Surrogate-model predictions

| Formula | Functional | Remark | Result |
|---|---|---|---|
| Pm-3m SrHg(100) on Pm-3m TmIn3(100) | estimated r2SCAN+rVV10 | - | work of separation per unit area 1.62 J/m^2 |
| Nb(110) on rutile-type GeO2(101) | estimated r2SCAN+rVV10 | this method failed a lab check: a work of adhesion's change between two substrates | interface separation energy 4.52 J/m^2 |
| bcc V(110)/tetragonal BaMoO4(112) | estimated r2SCAN+rVV10 | this method failed a lab check: work of separation | work of separation per unit area 2.23 J/m^2 |
| orthorhombic Nb2C(100)/orthorhombic CaTi2O4(010) | estimated r2SCAN+rVV10 | - | work of separation per unit area 2.83 J/m^2 |
| hexagonal Co(0001)/tetragonal ZrSiS(001) | estimated r2SCAN+rVV10 | - | work of separation per unit area 1.76 J/m^2 |
| orthorhombic Mo2C(111)/tetragonal Ti5Se4(110) | estimated r2SCAN+rVV10 | - | work of separation per unit area 2.46 J/m^2 |
| cubic YH2(111)/bcc W(110) | estimated r2SCAN+rVV10 | - | work of separation per unit area 2.69 J/m^2 |
| orthorhombic NaAlF4(010)/marcasite-type OsSb2(110) | estimated r2SCAN+rVV10 | - | work of separation per unit area 0.25 J/m^2 |
| Mo(110) on PbWO4(101) | estimated r2SCAN+rVV10 | this method failed a lab check: a work of adhesion's change between two substrates | interface separation energy 0.85 J/m^2 |
| P-6m2 WN(0001) on I4/mcm CuAl2(211) | estimated r2SCAN+rVV10 | - | work of separation per unit area 4.89 J/m^2 |
| cubic RuS2(100)/pyrochlore La2Sn2O7(100) | estimated r2SCAN+rVV10 | - | work of separation per unit area 1.19 J/m^2 |
| orthorhombic LaYO3(100)/cubic Ag3PO4(110) | estimated r2SCAN+rVV10 | - | work of separation per unit area 1.27 J/m^2 |
| B2 ErMg(110)/α-SrTa2O6(001) | estimated r2SCAN+rVV10 | this method failed a lab check: work of separation | work of separation per unit area 1.97 J/m^2 |
| Pm-3m BaMoO3(110) on Pm-3m LaPd3(100) | estimated r2SCAN+rVV10 | - | work of separation per unit area 1.51 J/m^2 |
| Pnma PdSi(101) on Pbca PdSe2(001) | estimated r2SCAN+rVV10 | this method failed a lab check: work of separation | work of separation per unit area 0.91 J/m^2 |
| P63/mmc K3As(10-11) on P4/nmm BiOCl(001) | estimated r2SCAN+rVV10 | - | work of separation per unit area 0.5 J/m^2 |
| Cmcm LaRh(010) on Imm2 Cu2SnTe3(010) | estimated r2SCAN+rVV10 | - | work of separation per unit area 1.65 J/m^2 |
| P63/mmc LiNbO2(0001) on Fm-3m CsF(100) | estimated r2SCAN+rVV10 | - | work of separation per unit area 0.74 J/m^2 |
| orthorhombic Y4C5(010)/orthorhombic SrCaSn(100) | estimated r2SCAN+rVV10 | this method failed a lab check: work of separation | work of separation per unit area 1.24 J/m^2 |
| cubic Co2MnSi(111)/trigonal TiSe2(0001) | estimated r2SCAN+rVV10 | - | work of separation per unit area 1.78 J/m^2 |
| tetragonal Ta2B(001)/tetragonal VNi3(101) | estimated r2SCAN+rVV10 | - | work of separation per unit area 5.25 J/m^2 |
| cubic PdCu3(100)/tetragonal SnO(001) | estimated r2SCAN+rVV10 | this method failed a lab check: work of separation | work of separation per unit area 1.88 J/m^2 |
| rhombohedral Ni3S2(21-31)/orthorhombic CaAg(111) | estimated r2SCAN+rVV10 | - | work of separation per unit area 1.81 J/m^2 |
| Os(0001) on SrO-ended SrTiO3(001) (cubic perovskite structure) | estimated r2SCAN+rVV10 | this method failed a lab check: a work of adhesion's change between two substrates | interface separation energy 0.78 J/m^2 |
| α-Ga(111)/trigonal SrMg2As2(0001) | estimated r2SCAN+rVV10 | this method failed a lab check: work of separation | work of separation per unit area 1.04 J/m^2 |
| hexagonal NbB2(11-20)/hexagonal Pt2Ge(10-10) | estimated r2SCAN+rVV10 | - | work of separation per unit area 3.7 J/m^2 |
| orthorhombic Ni2Ge(001)/hexagonal Mg(0001) | estimated r2SCAN+rVV10 | - | work of separation per unit area 2.75 J/m^2 |
| Fm-3m Al(110) on Pm-3m LuPd(110) | estimated r2SCAN+rVV10 | - | work of separation per unit area 2.45 J/m^2 |
| hexagonal Tc(0001)/hexagonal VB2(10-11) | estimated r2SCAN+rVV10 | - | work of separation per unit area 4.42 J/m^2 |
| P42/mnm IrO2(110) on Pnma ThS2(100) | estimated r2SCAN+rVV10 | this method failed a lab check: work of separation | work of separation per unit area 1.96 J/m^2 |
| cubic NbO(100)/chalcopyrite AgInTe2(001) | estimated r2SCAN+rVV10 | this method failed a lab check: work of separation | work of separation per unit area 2.08 J/m^2 |
| B27-TiB(001)/PbFCl-type BaHCl(001) | estimated r2SCAN+rVV10 | this method failed a lab check: work of separation | work of separation per unit area 0.89 J/m^2 |